Estimates, from a fitted model

Columns: ML-estimated energy gap [eV]; ML-estimated enthalpy of formation [eV/atom]; ML-estimated atomic volume [Å³]; ML-estimated modulus of compression [GPa]
Ag2Al2Ce2Cl8O3: 3.40, -2.35, 22.1, 35.7
Sr2TiO0.2Se1.8S2: 0.92, -2.03, 24.4, 58
Cd2Zn6Na2Ba3As8: 0.71, -0.65, 23.8, 47.0
Mn2BaH2As2O9: 3.49, -1.92, 12.55, 63
Cu1.3Ag0.8Zn1.04Ge0.53Si0.43S4: 2.50, -0.59, 19.35, 79
ZrZn2Se2S2: 1.58, -1.21, 22.4, 51
CsBaBSe3: 2.80, -1.34, 33.0, 17.5
BiCsSSe: 1.11, -0.80, 33.7, 25.3
Sb2Te0.01Se2.99: 1.13, -0.26, 27.2, 30.3
PdGe3Se3 (P21, no. 4): 0.96, -0.34, 22.1, 41.3
BaZn1.9Cd0.1As2 (I4/mmm, no. 139): 0.29, -0.75, 23.3, 56
Ge3Li2NiS8 (Fd-3m): 1.90, -0.71, 19.21, 49.4
Cd4Nb2O9 (Pbcn, no. 60): 3.45, -2.10, 12.67, 140
Tb1.59Ge2Ga0.41O7: 4.98, -2.76, 13.04, 143
Ce0.4Hf0.6O2: 3.25, -3.78, 12.72, 178
LiFeSe2: 0.64, -0.76, 21.6, 32.9
LiBr3F10: 3.53, -1.20, 15.36, 13.9
Sc1.97Sb0.03Se3: 1.44, -1.88, 23.9, 57
Y3SiNaSe7: 2.31, -1.67, 23.3, 58
Bi2NiBaO5: 2.01, -1.68, 15.65, 65
Ga2Ag3Sb3: 0.36, -0.06, 22.9, 61
CuY2SrO5: 2.29, -3.08, 13.20, 133
CuCsGeS3: 2.24, -0.82, 26.2, 26.6
ErCsO2: 4.74, -3.00, 18.17, 88
Mg1.96Cd0.04ZnS3: 4.23, -1.45, 21.5, 64
Sn2MnCe2Se6O (P-421m, no. 113): 1.18, -1.44, 24.9, 52
Zr2Li4Ge3O12: 5.59, -2.65, 11.58, 102
GaCa3Sb3: 0.71, -0.92, 29.4, 41.3
Rb0.06Cs2.94Dy2F9: 9.65, -3.79, 20.3, 29.3
YRbSiS4: 3.65, -1.67, 25.5, 26.9
Bi1.5As0.5Te2S: 0.36, -0.19, 29.8, 41.2
Rb2NaPSe4: 2.55, -1.00, 31.1, 17.1